Surrogate-model predictions

ML-HSE06 gives a complex of an extra, interstitial chromium atom and an oxygen interstitial in polar orthorhombic HfO2 (remark: shallow levels aren't counted) a +4/+3 level relative to the VBM of 1.26 eV.
ML-HSE06 predicts that a nearest-neighbor pair of Mg on the Si site and substitutional K on the C sublattice in 4H-SiC has a binding energy (positive if they attract) (K_C(+3) + Mg_Si(-1) → K_C–Mg_Si(+2)) of 3.45 eV.
ML-estimated HSE06 gives substitutional Be on the Al sublattice paired with a Be_Al substitution in α-Al2O3 (space group R-3c) (remark: shallow levels aren't counted) a transition level above valence band (+1/0) of 1 eV.
surrogate HSE06 gives a complex of a C atom occupying a Si site and Re substituting for Si in silicon an energy released by the reaction C_Si(0) + Re_Si(+1) → C_Si–Re_Si(+1) of 0.4 eV.
surrogate HSE06 predicts that the Y-on-Ga substitution in the first coordination shell of a vacancy on the N sublattice in hexagonal GaN (remark: shallow levels aren't counted) has a (0/-1) level measured from the valence band maximum of 3.1 eV.